amorphous SiO2/HfO2 with an oxide layer of P, at 10.9×10¹⁴ cations/cm² by ML-r2SCAN meta-GGA (remark: a learned potential made the glass; this method failed a lab check; the HfO2 is largely crystalline) -> threshold shift -0.48 V
BaTe3 in P4/mmm by ML-r2SCAN+rVV10 -> plasma frequency 5.8 eV
Al3Ga13O23 in P63/mmc by ML-HSE06 hybrid DFT -> predicted band gap 3.7 eV
amorphous zirconium silicon oxide (Zr0.86Si0.14O2) by ML-r2SCAN with HSE06's shift (remark: a learned potential made the glass; this method failed a lab check) -> predicted Tauc gap 5.2 eV
monolayer h-BN on Ga(010) by ML-r2SCAN+rVV10 -> unrelaxed work of separation 0.2 J/m²
a-As–Sb–Te–S (18 at.% As, 4 at.% Sb, 13 at.% Te and 65 at.% S) by ML-r2SCAN+D3 (remark: a learned potential made the glass) -> formation energy 0.0 eV/atom
Mg2TeSe in R3m, Ni_Se defect by an ML model of the study of a defect (r2SCAN+rVV10, against HSE06's band edges, with one trapped carrier's self-interaction removed) (remark: further charges may be stable) -> defect's formation energy in mid-gap, under the growth that favours it 2.5 eV
stack of two BiCl3 monolayers by ML-r2SCAN+rVV10 (remark: this method failed a lab check) -> work of separation 0.19 J/m²
amorphous La58Au37Si5 oxide by an ML model of a learned potential -> density 5.6 g/cm³
Ba5Sb4(100)/Sr2TiO4(001) interface, coincidence cell 2 by ML-r2SCAN+rVV10 (remark: this method failed a lab check) -> work of separation 0.5 J/m²
La2TaNbAu6Se8S4 in P-1, (10-4) surface plane by ML-r2SCAN meta-GGA -> ionization potential 5.5 eV
Ca2NbAl3PdW in R3m by ML-r2SCAN meta-GGA -> predicted band gap 0.0 eV
RbKNaH3 in P21/m by ML-r2SCAN meta-GGA -> hole mass 4 m_e
fcc Co(111)/KCuO2(010) interface by ML-r2SCAN+rVV10 (remark: this method failed a lab check) -> work of separation 0.4 J/m²
Cs2Hf8Nb3Ge8Te12Se2 in P3 by ML-r2SCAN+rVV10 -> formation energy -0.9 eV/atom
CaBe2As2 in P-3m1, Be_Ca defect by ML-DD-RSH-CAM (remark: further charges may be stable) -> transition level above valence band (0/-1) 1.1 eV
ZnCa2Sn3Te3O18 in P312, temperature: 300 by ML-r2SCAN meta-GGA -> mean lattice thermal conductivity with one isotope of each element at 300 K by the Boltzmann equation in r2SCAN 6 W/(m K)
Au(001) on CaO(001) (rock salt structure) by ML-r2SCAN+rVV10 (remark: this method failed a lab check) -> work of separation 0.9 J/m²
Ta5Ag in C2/m by ML-r2SCAN meta-GGA -> formation energy 0.1 eV/atom
a-Zr–Si–Te–Se (14 at.% Zr, 12 at.% Si, 28 at.% Te and 46 at.% Se) by ML-r2SCAN+rVV10 (remark: a learned potential made the glass) -> formation energy -0.4 eV/atom
MoAs4O12 in P-1 by ML-r2SCAN+U (remark: without LO-TO splitting) -> highest zone-center phonon 987 cm-1
AgSi2O6 in P-1, (001) surface plane by ML-r2SCAN+U+rVV10 -> surface energy 0.2 J/m2
Pr6Pd13Mg4 in Im-3m by ML-r2SCAN meta-GGA -> resistivity at 300 K 33 μΩ cm
Ca2GeS4 in Pnma, S vacancy by ML-r2SCAN with HSE06 band edges (remark: further charges may be stable) -> transition level above valence band (0/-1) 3.3 eV